Machine-learning estimates, not calculations

Within ML-predicted HSE06, C_Al-In_Al in alpha-Al₂O₃ in #167 (remark: shallow levels aren't counted) is found to have a transition level above valence band (-4/-5) of 7.22 eV. C_O-S_O in bixbyite In₂O₃ in #206 was studied in ML-predicted HSE06, where its binding energy (positive if they attract) (C_O(+4) + S_O(0) → C_O–S_O(+4)) equals 0.36 eV. Cuᵢ-Oᵢ in monoclinic HfO₂ in #14 was studied in ML-predicted HSE06 (remark: shallow levels aren't counted), where its transition level above valence band (0/-1) equals 2.96 eV. Pd on Si's site next to interstitial F in diamond cubic Si in Fd-3m was studied in ML-predicted HSE06, where its binding energy (positive if they attract) (Pd_Si(0) + F_i(+1) → Pd_Si–F_i(+1)) equals 0.81 eV.